ML-r²SCAN+rVV10 with HSE06 band edges predicts that rhombohedral BaSnF6 (11-20) contacted by tetragonal In (101) (remark: this method failed a lab check) has an electron barrier of 0.68 eV.
ML-r2SCAN gives TiZn$_{2}$/InAlAs$_{2}$(110) an interface energy of 0.66 J/m².
ML-r2SCAN gives a dilute Ag solute in Co [P6$_{3}$/mmc] a heat of solution from its element of 1.71 eV.
ML-r²SCAN, quasi-harmonic to first order predicts that Bi$_{18}$O$_{21}$N$_{4}$ [R32] has a mean linear thermal expansion at 300 K by r2SCAN of 10.7 10⁻⁶/K.